Estimates, from a fitted model

For each compound: ML-estimated shear modulus [GPa]; ML-estimated polycrystalline bulk modulus [GPa]; ML-estimated formation enthalpy [eV/atom]; ML-estimated average atomic volume [Å³/atom]
Br4OS: 4.19, 7.6, -0.36, 29.9
MgSi2: 32.3, 63, -0.03, 20.1
Ge7Hf10 (P63/mcm): 85, 142, -0.79, 18.74
Ag0.49Ge0.51: 26.5, 80, 0.09, 18.57
Ba2ZrSnO6: 101, 163, -3.15, 14.33
K2AlAgP2: 16.8, 30.8, -0.60, 25.5
NaEuCl3: 12.8, 27.4, -2.50, 26.5
InHg2: 6.7, 42.3, -0.07, 23.7
K4SiS4: 9.0, 20.8, -1.42, 28.1
CrCo3S2: 74, 140, -0.47, 12.60
ScVO: 82, 156, -2.08, 12.45
GaCO3: 60, 117, -1.77, 9.70
KGd2Ag3Te5: 17.0, 36.2, -0.98, 30.0
Zn2SiGeAs4 (I-4): 43.1, 73, -0.23, 22.0
H0.1Si0.9: 46.1, 65, -0.03, 18.95
Eu7O12: 60, 149, -3.33, 15.07
Rh2.04Mn0.78Sb1.22: 56, 160, -0.51, 15.99
B0.8Au1.2O3: 28.4, 52, -1.12, 12.33
Zr2AlC0.49N0.51: 100, 140, -1.02, 16.55
Y2ClCN3: 26.6, 92, -1.60, 16.59
Mg2CdZn2Se5: 19.7, 55, -1.06, 24.9
CeMn2: 32.5, 68, -0.13, 18.20
TaTe4Os3: 36.3, 73, -0.10, 22.0
Mo5SnB2: 121, 247, -0.26, 13.43
Cr7Fe3BrO13: 65, 172, -2.09, 11.06
CrAs3F18: 8.8, 14.0, -2.32, 14.03
Ti3Si0.7Ge0.3C2: 137, 176, -0.90, 12.06
Al0.8Cu3.792Co2.528W0.88: 69, 177, -0.01, 12.10
KCo0.42Ni0.58F3: 39.2, 78, -2.64, 13.30
YbPt2SbBi: 31.7, 107, -0.77, 22.1
KAs4F13: 8.7, 13.8, -2.33, 16.01
Ce3CrWS3O6: 54, 123, -2.75, 15.43